Surrogate-model predictions

SiO2 [P3221], diffusing H interstitials in the +1 charge state, α-quartz
functional: surrogate r2SCAN
kinetic barrier to long-range diffusion: 0.49 eV

wurtzite ZnO, Fe atom occupying a Zn lattice site next to vanadium at an interstitial site
functional: ML-predicted HSE
binding energy Eb for EF = Ev + Eg/2 (energy cost of separating the pair): -0.12 eV

4H-SiC [P63mc], tin in place of one silicon atom paired with interstitial hydrogen
functional: surrogate HSE06
remark: shallow levels aren't counted
+1/-1 ionization level above the VBM: 1.81 eV

polar orthorhombic HfO2, Ba on Hf's site next to Ta on Hf's site
functional: estimated HSE06
binding energy (positive if they attract) (Ba_Hf(-2) + Ta_Hf(0) → Ba_Hf–Ta_Hf(-2)): 0.27 eV

YF3, Cr atom at an interstitial site [+1], orthorhombic
functional: surrogate r2SCAN
migration barrier: 1.29 eV

cubic CeO2, N atom occupying an O site paired with a Cl atom at an interstitial site
functional: ML-predicted HSE06
binding energy for N_O(-1) + Cl_i(-1) → N_O–Cl_i(-2): 0.32 eV

BN [F-43m], O_N-Re_B complex
functional: ML-HSE06
stabilization energy of the pair in O_N(+1) + Re_B(0) → O_N–Re_B(+1): 1.05 eV

Cu2O [Pn-3m], complex of Mo substituting for Cu and a vacancy on the Cu site
functional: estimated HSE06
binding energy (positive if they attract) (Fermi level at the conduction band's bottom): 0.21 eV

bixbyite In2O3, Sn on the In sublattice directly beside Re occupying one In site
functional: estimated HSE06
remark: shallow levels aren't counted
E(+2/+1) − E_VBM: 2.49 eV

InP [F-43m], mobile interstitial K carrying total charge +1, zinc-blende
functional: surrogate r2SCAN
migration barrier: 1.19 eV

germanium, Sb on the Ge site paired with a Ge vacancy [+2]
functional: ML-predicted r2SCAN
migration barrier: 1.23 eV

bulk 2H-WSe2, Ag on W's site next to Ca on W's site
functional: ML-estimated HSE06
binding energy in the neutral charge state: 1.3 eV

monoclinic ZrO2 [P21/c], nearest-neighbor pair of titanium replacing a zirconium atom and lithium replacing a zirconium atom
functional: ML-HSE06
binding energy of the pair in charge state -1: 0.42 eV

SnO [P4/nmm], Zr on interstitial sites [+4], tetragonal
functional: estimated r2SCAN
rate-limiting migration barrier: 1.37 eV

ZnTe [F-43m], first-neighbour pair formed by the H interstitial and substitutional Ti on the Zn site
functional: ML-predicted HSE06
equilibrium binding energy at the valence band's top: -0.58 eV

alpha-Al2O3 [R-3c], one Sn atom in place of a host Al atom and the W_Al substitutional defect on neighbouring sites
functional: ML-predicted HSE06
binding energy of the neutral pair: 0.86 eV

wurtzite GaN [P63mc], one Cd atom in place of a host Ga atom next to substitutional Hf on the Ga site
functional: ML-predicted HSE06
remark: shallow levels aren't counted
transition level above valence band (+1/0): 0.07 eV

Sc2O3 [Ia-3], interstitial antimony diffusion, bixbyite, charge -1
functional: ML-predicted r2SCAN
hopping barrier for long-range diffusion: 1.22 eV

SiGe, ordered as zinc blende (the real alloy is random), nearest-neighbor pair of Pt at a Ge site and B at a Si site
functional: estimated HSE06
pair binding energy (B_Si(-1) + Pt_Ge(-1) → B_Si–Pt_Ge(-2)): -0.27 eV

anatase TiO2, zirconium on the titanium site next to a titanium vacancy
functional: estimated HSE06
binding energy with the Fermi level at the host's own trapped hole's level: 0.48 eV

silicon, Sb_Si substitution paired with interstitial Na
functional: ML-predicted HSE06
remark: shallow levels aren't counted
thermodynamic charge transition level (+2/0) from the valence band: 0.98 eV

cassiterite (SnO2), Cu on Sn's site next to interstitial Li
functional: ML-estimated HSE06
pair binding energy (Cu_Sn(-2) + Li_i(+1) → Cu_Sn–Li_i(-1)): 1.62 eV

beta-Ga2O3 [C2/m], K on Ga's site next to Sb on Ga's site
functional: ML-estimated HSE06
charge-conserving binding energy for K_Ga(0) + Sb_Ga(+2) → K_Ga–Sb_Ga(+2): 0.48 eV

fluorite CaF2, Ti dopant on a Ca site adjacent to interstitial vanadium
functional: ML-DFT-HSE06
binding energy E_b (positive if bound) for neutral defects: 1.01 eV

MgO [Fm-3m], Mn_Mg-Nb_Mg pair
functional: ML-estimated HSE06
association energy for Mn_Mg(0) + Nb_Mg(+3) → Mn_Mg–Nb_Mg(+3): 0.25 eV

hafnon, HfSiO4, scandium replacing a silicon atom beside aluminum at a silicon site
functional: ML-predicted HSE06
binding energy for all-neutral constituents: 0.47 eV

wurtzite AlN [P63mc], O_N-Re_Al complex
functional: ML-predicted HSE06
remark: shallow levels aren't counted
0/-1 thermodynamic level below the CBM: 0.68 eV

zinc-blende BAs, Zr on interstitial sites carrying total charge 0
functional: ML-predicted r2SCAN
migration energy: 2.67 eV

Co [P63/mmc], Na migration by the vacancy mechanism, hcp, on Co's site, paired with a vacancy of Co
functional: surrogate r2SCAN
activation energy for migration: 1.27 eV

Hf0.5Zr0.5O2 in hafnia's polar orthorhombic form, with Hf and Zr in alternate (001) planes, Hf_O-Mg_Zr pair
functional: estimated HSE06
pair binding energy at total charge -1: 1.24 eV